Machine-learning estimates, not calculations

LaMg$_3$(111) (Fm$\bar{3}$m) with a BaPd(010) (Cmcm) overlayer by surrogate r2SCAN+rVV10 → work of separation 1.09 J/m²
P-3m1 CaMg2Sb2(10-11) on Fm-3m Na2S(110) by surrogate r2SCAN+rVV10 → work of separation 0.59 J/m²
Im-3m Cr(110) on P-3m1 TiSe2(0001) by surrogate r2SCAN+rVV10 → work of separation 1.95 J/m²
SrS$_2$(100) (I4/mcm) with a NiSb(10$\bar{1}$1) (P6$_3$/mmc) overlayer by surrogate r2SCAN+rVV10 (remark: this method failed a lab check: work of separation) → work of separation 1.57 J/m²
Co$_2$FeAl(111) (Fm$\bar{3}$m) with a W(110) (Pm$\bar{3}$n) overlayer by surrogate r2SCAN+rVV10 → work of separation 5.12 J/m²
MnAl(001) (P4/mmm) with a SmRh(110) (Pm$\bar{3}$m) overlayer by surrogate r2SCAN+rVV10 → work of separation 3.03 J/m²
AlN(11$\bar{2}$0) (P6$_3$mc) with an AlInN$_2$(010) (Pmc2$_1$) [wurtzite (10-10)] overlayer by surrogate r2SCAN+rVV10 → work of separation 1.76 J/m²
Ag(111) (Fm$\bar{3}$m) with a Zr$_2$Si(101) (I4/mcm) overlayer by surrogate r2SCAN+rVV10 → work of separation 2.26 J/m²